Machine-learning estimates, not calculations

compound; theory; remark; result
InSe (0001) [P-6m2]/LaOS (110) interface; ML-r2SCAN+rVV10; -; work of interfacial separation 0.38 J m⁻²
ferroelectric orthorhombic HfO2 (210)/ScAlN2 (100) [wurtzite (11-20)] interface; ML-r2SCAN+rVV10; -; work of interfacial separation 2.1 J m⁻²
TaS2 (0001)/TbAs (100) interface; ML-r2SCAN+rVV10; -; work of interfacial separation 1.01 J m⁻²
V6Si5 (110)/FeNi3 (110) interface; ML-r2SCAN+rVV10; -; work of interfacial separation 4.47 J m⁻²
SnS (100)/CaIn2P2 (10-10) interface; ML-r2SCAN+rVV10; -; work of interfacial separation 0.46 J m⁻²
LiGa (100)/Ti6O (0001) interface; ML-r2SCAN+rVV10; -; work of interfacial separation 2.59 J m⁻²
Fm-3m Cu(111) on F-43m SiC(100); ML-r2SCAN+rVV10; this method failed a lab check: work of separation; work of interfacial separation 4.27 J m⁻²
P21/m TaSe3(10-1) on R-3m Ba3Nb2O8(0001); ML-r2SCAN+rVV10; this method failed a lab check: work of separation; work of interfacial separation 0.29 J m⁻²
ScPt3 (110)/Si3Ge (112) [diamond structure (110)] interface; ML-r2SCAN+rVV10; this method failed a lab check: work of separation; work of interfacial separation 4.26 J m⁻²
Fm-3m Ir(111) on Pm-3n Mo3Si(111); ML-r2SCAN+rVV10; -; work of interfacial separation 5.34 J m⁻²
Pmmn RuB2(110) on P63/mcm Zr5Al3C(10-10); ML-r2SCAN+rVV10; -; work of interfacial separation 4.1 J m⁻²
NbPd3 (101)/MgRh2O4 (110) interface; ML-r2SCAN+rVV10; this method failed a lab check: work of separation; work of interfacial separation 4.67 J m⁻²
AgMg (110)/anti-CdI2-structured Nb2C (0001); ML-r2SCAN+rVV10; this method has passed no lab check, and failed one on pairs that react; work of separation (WoS) 3.21 J m⁻²
Nb2B3 (010)/Cu3Al (100) interface; ML-r2SCAN+rVV10; -; work of interfacial separation 3.73 J m⁻²
Imm2 Cu2GeTe3(010) on I-42d CdSnP2(110); ML-r2SCAN+rVV10; this method failed a lab check: work of separation; work of interfacial separation 1.19 J m⁻²
NbGa3 (112)/CoGa (110) interface; ML-r2SCAN+rVV10; -; work of interfacial separation 2.63 J m⁻²
Sc2Te3 (001)/hexagonal CdS (11-20) interface; ML-r2SCAN+rVV10; -; work of interfacial separation 0.42 J m⁻²
ScPd3 (110)/Ni3N (0001) interface; ML-r2SCAN+rVV10; -; work of interfacial separation 3.5 J m⁻²
FeSe2 (010)/KMgH3 (110) interface; ML-r2SCAN+rVV10; -; work of interfacial separation 0.92 J m⁻²
Pbcn V2C(111) on P42/mnm MgSb2O6(001); ML-r2SCAN+rVV10; this method failed a lab check: work of separation; work of interfacial separation 4.88 J m⁻²
Rh2P (110)/TiB2 (0001) interface; ML-r2SCAN+rVV10; -; work of interfacial separation 5.33 J m⁻²
Pm-3m MgAu(110) on P6/mmm LaZn5(11-21); ML-r2SCAN+rVV10; -; work of interfacial separation 1.97 J m⁻²
P6/mmm YCu5(10-10) on R-3m Sr2NI(0001); ML-r2SCAN+rVV10; this method failed a lab check: work of separation; work of interfacial separation 0.56 J m⁻²
CrB (111)/BiGaO3 (100) interface; ML-r2SCAN+rVV10; this method failed a lab check: work of separation; work of interfacial separation 1.72 J m⁻²
BaTe2 (101)/AlGaAs2 (001) [zincblende (100)] interface; ML-r2SCAN+rVV10; -; work of interfacial separation 0.78 J m⁻²
I4/mmm WSi2(001) on Pm-3m VIr3(111); ML-r2SCAN+rVV10; -; work of interfacial separation 4.72 J m⁻²
P42/mnm MoO2(101) on R-3 NaBiO3(0001); ML-r2SCAN+rVV10; this method failed a lab check: work of separation; work of interfacial separation 2.48 J m⁻²
SrTl (110)/Pb2ZrTiO6 (100) [perovskite (110)] interface; ML-r2SCAN+rVV10; this method failed a lab check: work of separation; work of interfacial separation 1.94 J m⁻²
Y(0001) on V-ended SrVO3(001) (cubic perovskite structure); ML-r2SCAN+rVV10; this method has passed no lab check, and failed one on pairs that react; work of separation (WoS) 3.37 J m⁻²
TlCl (110)/ScVO4 (101) interface; ML-r2SCAN+rVV10; -; work of interfacial separation 0.84 J m⁻²
Fd-3m YNi2(100) on Fm-3m TaN(100); ML-r2SCAN+rVV10; -; work of interfacial separation 2.4 J m⁻²
ThRh3 (100)/ZrS (001) interface; ML-r2SCAN+rVV10; -; work of interfacial separation 2.61 J m⁻²